Machine-learning estimates, not calculations

[ML-HSE06] monoclinic HfO2 (space group P21/c), substitutional Mg on the Hf site directly beside one Lu atom in place of a host Hf atom (remark: shallow levels aren't counted): +1/0 charge-state transition energy above the VBM = 0.51 eV